Estimated by a model fitted to DFT

Within ML-estimated r2SCAN meta-GGA, interstitial antimony (Sb(i)) diffusion in β-trisilicon tetranitride (space group P6_3/m, hexagonal) (triply positive) is found to have a migration barrier of 0.37 eV.
Br migration by the interstitial mechanism in SiO2 (space group P3221) (α-quartz, charge -1) was studied in surrogate r2SCAN meta-GGA, where its migration barrier equals 0.26 eV.
Within ML-r2SCAN meta-GGA, interstitial palladium (Pd(i)) diffusion in zircon-type ZrSiO4 (space group I4_1/amd, tetragonal) (net charge 0) is found to have a migration barrier of 0.12 eV.
Within ML-HSE06 hybrid DFT, interstitial ruthenium (Ru(i)) diffusion in zinc monoxide (ZnO) (net charge +4) is found to have a migration barrier of 1.55 eV.
Interstitial barium (Ba(i)) diffusion in ordered crystalline indium gallium zinc oxide (space group P2/m, monoclinic) (doubly positive) was studied in ML-predicted r2SCAN meta-GGA, where its migration barrier equals 1.36 eV.
Interstitial platinum (Pt(i)) diffusion in aluminium nitride (AlN) (doubly positive) was studied in surrogate r2SCAN meta-GGA, where its migration barrier equals 1.79 eV.
Within estimated HSE06 hybrid DFT, interstitial silicon (Si(i)) diffusion in germanium (Ge) (doubly positive) is found to have a migration barrier of 1.12 eV.
Within surrogate HSE06 hybrid DFT, interstitial carbon (C(i)) diffusion in orthorhombic disilicon dinitride oxide (space group Cmc2_1, orthorhombic) (doubly negative) is found to have a migration barrier of 2.03 eV.
Within surrogate r2SCAN meta-GGA, interstitial molybdenum (Mo(i)) diffusion in α-quartz germanium(IV) oxide (space group P3_121, trigonal) (triply positive) is found to have a migration barrier of 1.12 eV.
Interstitial nickel (Ni(i)) diffusion in diamond-cubic carbon (space group Fd-3m, cubic) (doubly positive) was studied in ML-estimated r2SCAN meta-GGA, where its migration barrier equals 1.41 eV.
Sc migration by the interstitial mechanism in Al2O3 (space group C2/m) (θ-phase, charge +3) was studied in ML-estimated HSE06 hybrid DFT, where its migration barrier equals 1.07 eV.
Within ML-estimated r2SCAN meta-GGA, interstitial tin (Sn(i)) diffusion in bulk 2H-tungsten(IV) sulfide (space group P6_3/mmc, hexagonal) (doubly positive) is found to have a migration barrier of 1.44 eV.
Interstitial vanadium diffusion in garnet Y3Al5O12 (space group Ia-3d, cubic) (net charge 0) was studied in ML-estimated HSE06 hybrid DFT, where its migration barrier equals 0.95 eV.
Lu migration by the vacancy mechanism in Mo (space group Im-3m) (bcc, on Mo's site, paired with a vacancy of Mo) was studied in surrogate r2SCAN meta-GGA, where its migration barrier equals 1.63 eV.
Within surrogate HSE06 hybrid DFT, interstitial germanium (Ge(i)) diffusion in elemental silicon (Si) (singly positive) is found to have a migration barrier of 0.78 eV.
Interstitial cobalt (Co(i)) diffusion in hexagonal boron nitride (space group P6_3/mmc, hexagonal) (singly positive) was studied in ML-estimated r2SCAN meta-GGA, where its migration barrier equals 0.19 eV.
Mn migration by the interstitial mechanism in SiC (space group P63mc) (4H, charge 0) was studied in surrogate HSE06 hybrid DFT, where its migration barrier equals 2.29 eV.
V(O)-mediated P(O) diffusion in β-gallium sesquioxide (space group C2/m, monoclinic) (singly positive) was studied in ML-estimated r2SCAN meta-GGA, where its migration barrier equals 2.5 eV.
Within ML-estimated HSE06 hybrid DFT, Cr migration by the interstitial mechanism in GaN (space group P63mc) (wurtzite, charge +2) is found to have a migration barrier of 1.57 eV.
Interstitial arsenic (As(i)) diffusion in wurtzite beryllium monoxide (space group P6_3mc, hexagonal) (net charge 0) was studied in ML-r2SCAN meta-GGA, where its migration barrier equals 1.01 eV.
Interstitial aluminum (Al(i)) diffusion in monoclinic hafnium(IV) oxide (space group P2_1/c, monoclinic) (singly positive) was studied in surrogate r2SCAN meta-GGA, where its migration barrier equals 2.59 eV.
Interstitial potassium (K(i)) diffusion in cuprite red copper oxide (space group Pn-3m, cubic) (singly positive) was studied in ML-predicted r2SCAN meta-GGA, where its migration barrier equals 0.5 eV.
V(Ti)-mediated Ca(Ti) diffusion in rutile titanium(IV) oxide (space group P4_2/mnm, tetragonal) (net charge -6) was studied in ML-HSE06 hybrid DFT, where its migration barrier equals 1.83 eV.
P migration by the interstitial mechanism in In2O3 (space group Ia-3) (bixbyite, charge +1) was studied in surrogate HSE06 hybrid DFT, where its migration barrier equals 1.63 eV.